Estimated by a model fitted to DFT

Pnnm Pd2B(110) on Ibam Ba2ZnAs2(010)
functional: ML-predicted r2SCAN+rVV10
remark: this method failed a lab check: work of separation
work of separation: 1.75 J/m²

Tm(0001) [P6₃/mmc] grown on PdSb₂(111) [Pa3̄]
functional: ML-predicted r2SCAN+rVV10
work of separation: 3.33 J/m²

Ta(110) coating on O-terminated PdCoO₂(0001) (delafossite type)
functional: ML-predicted r2SCAN+rVV10
remark: this method has passed no lab check, and failed one on pairs that react
work of separation: 5.41 J/m²

TiC(100) [Fm3̄m] grown on MgMoN₂(0001) [P6₃/mmc]
functional: ML-predicted r2SCAN+rVV10
remark: this method failed a lab check: work of separation
work of separation: 1.87 J/m²

TbZn(111) [Pm3̄m] grown on MnTiO₃(0001) [R3̄]
functional: ML-predicted r2SCAN+rVV10
remark: this method failed a lab check: work of separation
work of separation: 2.84 J/m²

Ti(0001) on B-ended MgB2(0001) (aluminium diboride structure)
functional: ML-predicted r2SCAN+rVV10
remark: this method has passed no lab check, and failed one on pairs that react
work of separation: 8.05 J/m²

NbTe₂(201̄) [C2/m] grown on CdF₂(111) [Fm3̄m]
functional: ML-predicted r2SCAN+rVV10
remark: this method failed a lab check: work of separation
work of separation: 0.4 J/m²

Fd-3m ZrMo2(111) on Fm-3m PbTe(100)
functional: ML-predicted r2SCAN+rVV10
remark: this method failed a lab check: work of separation
work of separation: 2.6 J/m²